Estimated by a model fitted to DFT

| compound | method | remark | ideal work of separation [J/m2] |
|---|---|---|---|
| film of orthorhombic lanthanum indate (100) on rhombohedral NaInSe2 (11-20) | estimated r2SCAN+rVV10 | - | 1.32 |
| film of pyrochlore gadolinium stannate (110) on cubic strontium fluoride (110) | estimated r2SCAN+rVV10 | - | 0.79 |
| film of tetragonal bismuth oxyiodide (001) on M-LiTa3O8 (110) | estimated r2SCAN+rVV10 | - | 0.14 |
| P63/mcm Y5Ge3(10-10) on P63/mmc WSe2(0001) | estimated r2SCAN+rVV10 | this method failed a lab check: work of separation | 1.16 |
| film of hexagonal strontium (10-11) on hexagonal niobium diboride (10-11) | estimated r2SCAN+rVV10 | - | 1.96 |
| I-42m Cu2CdSnTe4(001) on F-43m SiC(100) | estimated r2SCAN+rVV10 | - | 2.57 |
| film of orthorhombic BaAg2 (121) on fluorite-type dysprosium dihydride (111) | estimated r2SCAN+rVV10 | - | 1.17 |
| P63/mmc V2AlC(0001) on P63/mcm Mn5Ge3(10-10) | estimated r2SCAN+rVV10 | - | 4.07 |